# Surrogate-model predictions

When Ga<sub>3</sub>AcO<sub>4</sub>Cl<sub>4</sub> (Amm2) is calculated with ML-r2SCAN shifted to the HSE06 gap with spin–orbit coupling, the birefringence in the long-wavelength limit is 0.058. We ran ML-r2SCANh, of the electrons alone, at long wavelengths on Ca<sub>2</sub>Zn<sub>2</sub>Ti<sub>3</sub>GeO<sub>12</sub> (P2<sub>1</sub>/c) and found that its refr. index is 2.11. When the In<sub>0.25</sub>Al<sub>0.125</sub>Ga<sub>0.625</sub>As/GaAs<sub>0.875</sub>P<sub>0.125</sub> heterojunction, coherently strained to (110)-oriented GaAs is calculated with ML-HSE06 with spin–orbit coupling, the predicted band gap E<sub>g</sub> of In<sub>0.25</sub>Al<sub>0.125</sub>Ga<sub>0.625</sub>As is 1.19 eV. When Ta6Mo (C2/m) is calculated with ML-r²SCAN, the universal anisotropy index A^U is 0.072.